Machine-learning estimates for known or invented materials

Rb2Si3SnH6S6 (C2/c) | ML-r2SCAN+rVV10 | valence-band hole effective mass 4.2 m0
K3CsH2S2Cl2 (P2_1/m) | ML-r2SCAN+rVV10 | valence-band hole effective mass 5.3 m0
LaCs3P2S8 (P2_1) | ML-r2SCAN+rVV10 | valence-band hole effective mass 2.57 m0
iodine trifluoride (P2) | ML-r2SCAN+rVV10 | valence-band hole effective mass 2.71 m0
Re3CsS4Br2 (P2_1/c) | ML-r2SCAN+rVV10 | valence-band hole effective mass 5.6 m0
Si6H12Cl6N8O2P6 (P-1) | ML-r2SCAN+rVV10 | valence-band hole effective mass 4.7 m0
strontium boroarsenate (P3_121) | ML-DFT-r2SCAN | valence-band hole effective mass 2.02 m0
GaCoTeO6 (P321) | ML-r2SCAN+U | valence-band hole effective mass 6.8 m0
C10H22SePt (P-1) | ML-r2SCAN+rVV10 | valence-band hole effective mass 11.1 m0
Na5Ca3Sb2O10 (P1) | ML-r2SCAN+U | valence-band hole effective mass 11.9 m0
Zn5Be3Mg2Se6O4 (P2_1/m), carriers: holes | ML-HSE06 with spin-orbit coupling where it matters, averaged at 300 K | average effective mass of holes with the HSE06 hybrid functional 0.62 m0
RbBaFe3O6 (C2221) | ML-DFT-r2SCAN | valence-band hole effective mass 7.3 m0